Estimates from a network trained on simulations for possibly hypothetical materials.

Within ML-r2SCAN meta-GGA, V2S5 (Cc) (remark: without LO-TO splitting) is found to have a highest-frequency Γ mode without LO–TO splitting of 543 cm^-1.

the Ga(010)/Al2O3(100) (β-gallia type) interface was studied in ML-r2SCAN+rVV10 (remark: this method failed a lab check), where its interface separation energy equals 0.3 J/m^2.

Within ML-r2SCAN+D4, the (0001) surface of ZrC (R-3m) is found to have a surface energy γ of 2.8 J/m^2.

Within ML-HSE06 hybrid DFT, a Mo antisite on the W site in W3MoSe8 (P-6m2) (remark: further charges may be stable) is found to have a charge-state transition level (0/-1) referenced to the VBM of 1.3 eV.

Ca4O7 (Fd-3m) was studied in ML-HSE06 hybrid DFT, where its predicted bandgap equals 4.8 eV.

Within ML-r2SCAN meta-GGA, ZrN/SiGe(110) is found to have an interfacial energy per unit area (γ_int) of 1.7 J/m^2.

Al(110)/1L SnSe was studied in ML-r2SCAN+rVV10, where its unrelaxed W_sep equals 1.0 J/m^2.

Within ML-HSE06 hybrid DFT, a CoSnF7(111) slab (P2_1/c) (from the bulk band edges) is found to have an ionisation energy of 11.7 eV.

a Li3SbSe3(100) slab (Pmma) was studied in ML-r2SCAN+rVV10, where its ionisation energy equals 5.2 eV.

the junction between Al0.875Ga0.125As0.5P0.5 and Al0.1875Ga0.8125As0.1875P0.8125 grown on Al0.8125Ga0.1875P(001) was studied in ML-HSE06 with spin–orbit coupling (remark: this method failed a lab check), where its Ev(Al0.875Ga0.125As0.5P0.5) - Ev(Al0.1875Ga0.8125As0.1875P0.8125) equals -0.2 eV.

RuAlB4 (P-6m2) was studied in ML-r2SCAN meta-GGA, where its electrical resistivity at 300 K equals 22 micro-ohm cm.

Within ML-r2SCAN with HSE06 band edges, a Ga antisite on the As site in Ca3Ga2As4 (P6_3/mmc) (growth conditions giving the lowest defect formation energy) (remark: further charges may be stable) is found to have a defect formation energy at mid-gap of 1.5 eV.

NaGeO(AsO4) (C2/c) was studied in ML-r2SCAN meta-GGA, where its effective mass (holes) equals 3.2 m0.

Within ML-r2SCAN+rVV10 with HSE06 band edges, P4/mmm PdHg(110) on Fm-3m NiO(100) (remark: this method failed a lab check) is found to have an n-type barrier height of 2.7 eV.

In0.9375Ga0.0625As0.75P0.25/In0.125Al0.6875Ga0.1875As0.5625Sb0.4375 on InP(001) was studied in ML-HSE06 with spin–orbit coupling (remark: this method failed a lab check), where its Ev(In0.9375Ga0.0625As0.75P0.25) - Ev(In0.125Al0.6875Ga0.1875As0.5625Sb0.4375) equals -0.1 eV.

a TbSnBi3Te6S2(100) slab (Aea2) (from the bulk band edges) was studied in ML-HSE06 hybrid DFT (remark: 4f levels left out), where its ionisation energy equals 5.2 eV.